Estimates from a network trained on simulations for materials that may not exist (not simulated directly):

[ML-r2SCAN meta-GGA] hexagonal CsGeBiSb2Se8 (space group P6_3/mcm): mean lattice thermal conductivity with one isotope of each element at 300 K by the Boltzmann equation in r2SCAN = 0.69 W/(m K)
[ML-r²SCAN+rVV10] tetragonal ZnAl2HfN4(1 0 3) surface (space group I-42m): surface energy = 2.57 J/m²
[ML-r2SCAN meta-GGA] tetragonal ErTeF(1 0 1) surface (space group P4/nmm), from the bulk band edges (remark: 4f levels left out): ionization energy = 5.40 eV
[ML-r2SCAN meta-GGA] monoclinic FrYF4 (space group C2/c), neutral F vacancy, F-rich conditions: formation energy = 6.55 eV